| Compound | Symmetry | Theory | Daylight through a 10 nm film [%] |
|---|---|---|---|
| HoTaCu5PtPb | Cc | ML-r2SCAN meta-GGA | 21.1 |
| Sr6MgSi2 | Immm | ML-r2SCAN meta-GGA | 41.6 |
| Ca3Pd2Au | Cmmm | ML-r2SCAN meta-GGA | 45.9 |
| OIr | Pmma | ML-r2SCAN meta-GGA | 46.8 |
| Ta3Rh5 | Cmmm | ML-r2SCAN meta-GGA | 14.5 |
| TaPt6Al | P4/mmm | ML-r2SCAN meta-GGA | 12.0 |
| La5Au5Zn2 | C2/m | ML-r2SCAN meta-GGA | 38.2 |
| Hf3Te2 | I4/mmm | ML-r2SCAN+rVV10 | 38.6 |
| Nb3GaSnTe13Mo3Pt2 | P-62m | ML-r2SCAN meta-GGA | 29.6 |
| ZnCo4Ir | F-43m | ML-r2SCAN meta-GGA | 19.4 |
| Sr2SMg9 | C2/m | ML-r2SCAN meta-GGA | 29.4 |
| Y9Sc4Pd2Pt3 | R-3m | ML-r2SCAN meta-GGA | 34.0 |
| BiCu3 | P4/mmm | ML-r2SCAN meta-GGA | 20.8 |
| ordered LaPt2As1.5P0.5 | P-4m2 | ML-r2SCAN meta-GGA | 28.7 |
| LaPdZn2Mn | Imm2 | ML-r2SCAN meta-GGA | 30.6 |
| Os5TlAs | P4/mmm | ML-r2SCAN meta-GGA | 16.9 |